crystal  functional  remark  result
P2$_1$/c TaON (100)/F$\bar{4}$3m GaN (100) interface  ML-r²SCAN+rVV10 with HSE06 band edges  -  VBO (TaON relative to GaN) -0.14 eV
I$\bar{4}$2d ZnSiAs$_2$ (110)/F$\bar{4}$3m DyNiSb (110) interface  ML-r²SCAN+rVV10 with HSE06 band edges  4f levels left out  VBO (ZnSiAs$_2$ relative to DyNiSb) -0.35 eV
I$\bar{4}$2d SiO$_2$ (001)/Pnma SrCaSn (001) interface  ML-r²SCAN+rVV10 with HSE06 band edges  -  VBO (SiO$_2$ relative to SrCaSn) -5.67 eV
I4/mmm SrO2(001) on R-3c GaF3(01-12)  ML-r²SCAN+rVV10 with HSE06 band edges  -  VBO (SrO$_2$ relative to GaF$_3$) 6.17 eV
4H SiC (0001)A/I4/mmm Dy$_2$O$_2$Te (103) interface  ML-r²SCAN+rVV10 with HSE06 band edges  4f levels left out  VBO (SiC relative to Dy$_2$O$_2$Te) -0.48 eV
R$\bar{3}$c InF$_3$ (01$\bar{1}$2)/Fm$\bar{3}$m KF (100) interface  ML-r²SCAN+rVV10 with HSE06 band edges  -  VBO (InF$_3$ relative to KF) -3.33 eV
Fm$\bar{3}$m SrO (100)/I$\bar{4}$2m Cu$_2$WS$_4$ (001) interface  ML-r²SCAN+rVV10 with HSE06 band edges  -  VBO (SrO relative to Cu$_2$WS$_4$) 0.90 eV
P4/nmm LaSF (001)/F$\bar{4}$3m GaSb (110) interface  ML-r²SCAN+rVV10 with HSE06 band edges  -  VBO (LaSF relative to GaSb) -2.53 eV
Cmce Bi$_2$TeO$_6$ (010)/Fd$\bar{3}$m MgAl$_2$O$_4$ (100) interface  ML-r²SCAN+rVV10 with HSE06 band edges  -  VBO (Bi$_2$TeO$_6$ relative to MgAl$_2$O$_4$) 0.79 eV
R-3m GeSb2Te4(0001) on P63/mmc BaAgSb(10-10)  ML-r²SCAN+rVV10 with HSE06 band edges  -  VBO (GeSb$_2$Te$_4$ relative to BaAgSb) -0.73 eV
P42/mnm MgF2(101) on P4/nmm ThOSe(001), fit 2  ML-r²SCAN+rVV10 with HSE06 band edges  -  VBO (MgF$_2$ relative to ThOSe) -4.60 eV
I$\bar{4}$2d MgGeAs$_2$ (100)/R$\bar{3}$m RbNdS$_2$ (10$\bar{1}$4) interface  ML-r²SCAN+rVV10 with HSE06 band edges  4f levels left out  VBO (MgGeAs$_2$ relative to RbNdS$_2$) 1.61 eV
Pnma LaInO3(001) on Cc Cu2GeS3(010)  ML-r²SCAN+rVV10 with HSE06 band edges  -  VBO (LaInO$_3$ relative to Cu$_2$GeS$_3$) -2.20 eV
P31c Si$_3$N$_4$ (10$\bar{1}$0)/Fm$\bar{3}$m KI (110) interface  ML-r²SCAN+rVV10 with HSE06 band edges  -  VBO (Si$_3$N$_4$ relative to KI) -0.18 eV
F$\bar{4}$3m Li$_2$AgSb (110)/P6$_3$/mmc MoSe$_2$ (0001) interface  ML-r²SCAN+rVV10 with HSE06 band edges  -  VBO (Li$_2$AgSb relative to MoSe$_2$) 1.46 eV
P2$_1$/m TiS$_3$ (001)/P2/c MgWO$_4$ (110) interface  ML-r²SCAN+rVV10 with HSE06 band edges  -  VBO (TiS$_3$ relative to MgWO$_4$) 2.67 eV